Q: What does ML-r2SCAN+rVV10 give for Sr3V2O8(0001) [R-3m] with an Al5C3N(0001) [P63/mmc] overlayer (remark: this method failed a lab check)?
A: The work of separation per unit area is 0.74 J m⁻².

Q: What does ML-r2SCAN+rVV10 give for MnIr(110) [P4/mmm] with an InSe(0001) [R3m] overlayer (remark: this method failed a lab check)?
A: The work of separation per unit area is 1.33 J m⁻².

Q: What does ML-r2SCAN+rVV10 give for MoO3(100) [Pnma] with a SrBi2Ta2O9(100) [Cmc21] overlayer (remark: this method failed a lab check)?
A: The work of separation per unit area is 0.35 J m⁻².

Task: estimate the ML-r2SCAN+rVV10 result for Cmc21 Gd3GaO6(110) on F-43m BeTe(110) (remark: this method failed a lab check).
Answer: work of separation per unit area 1.13 J m⁻²

Q: What does ML-r2SCAN+rVV10 give for Cmc21 WP2(010) on Pm-3m YAg(100), fit 4 (remark: this method failed a lab check)?
A: The work of separation per unit area is 3.31 J m⁻².

Task: estimate the ML-r2SCAN+rVV10 result for Cmce KO(110) on P-3m1 Nd2O2Se(0001) (remark: this method failed a lab check).
Answer: work of separation per unit area 0.70 J m⁻²

Task: estimate the ML-r2SCAN+rVV10 result for WB2(0001) [P63/mmc] with a TiSi2(001) [Fddd] overlayer (remark: this method failed a lab check).
Answer: work of separation per unit area 5.08 J m⁻²

Task: estimate the ML-r2SCAN+rVV10 result for CoSi2(110) [Fm-3m] with a Pb2ZrTiO6(110) [I4mm] [perovskite (100)] overlayer (remark: this method failed a lab check).
Answer: work of separation per unit area 1.46 J m⁻²

Task: estimate the ML-r2SCAN+rVV10 result for Pm-3m PdCu3(111) on Amm2 BaTiO3(100) (remark: this method failed a lab check).
Answer: work of separation per unit area 1.27 J m⁻²

Q: What does ML-r2SCAN+rVV10 give for I41/a BaMoO4(101) on Cmcm InPO4(010) (remark: this method failed a lab check)?
A: The work of separation per unit area is 0.51 J m⁻².

Task: estimate the ML-r2SCAN+rVV10 result for PdTe2(0001) [P-3m1] with a MgF2(100) [P42/mnm] overlayer (remark: this method failed a lab check).
Answer: work of separation per unit area 0.24 J m⁻²

Q: What does ML-r2SCAN+rVV10 give for SrZrO3(001) [Pnma] with a Lu(10-10) [P63/mmc] overlayer (remark: this method failed a lab check)?
A: The work of separation per unit area is 2.04 J m⁻².